Formula	Space group	System	Theory	Surface formation energy [J/m2]
dysprosium lead antimonide Dy4PbSb3	Pm-3m, no. 221	(210) facet	ML-PBEsol	0.94
thallium zinc tin sulfide Tl2ZnSnS4	I-42m, no. 121	(001) facet	ML-r²SCAN+rVV10	0.33
sodium thallium oxide NaTlO2	R-3m, no. 166	(10-14) facet	ML-r²SCAN	0.57
cadmium beryllium telluride CdBeTe2	Pmn2_1, no. 31	(100) facet	ML-r²SCAN+rVV10	0.39
W3Ge2	P4/mmm	(001) surface	ML-r²SCAN	0.77
C2H5O5P	P2_12_12_1, no. 19	(014) facet	ML-r²SCAN	0.28
Mg-Hf-Au compound MgHfAu4	C2/m, no. 12	(21-1) facet	ML-r²SCAN	1.24
Sc2ZrNiAu2Al3	Amm2	(013) surface	ML-r²SCAN	1.69
cesium gadolinium magnesium selenide CsGdMgSe3	Cmcm, no. 63	(111) facet	ML-r²SCAN+rVV10	0.48
P2PtS6Zn	Cc, no. 9	(010) facet	ML-r²SCAN+rVV10	0.45
K-Pt-In compound KPtIn6	P4/mmm, no. 123	(111) facet	ML-r²SCAN	0.59
Al2GeP2Se7Zn	P2, no. 3	(102) facet	ML-r²SCAN+rVV10	0.47